Q: What does ML-r²SCAN with HSE06 band edges give for the interface between NbH2 and Ga2AsP(110) (remark: this method failed a lab check)?
A: The hole Schottky barrier is 0.86 eV.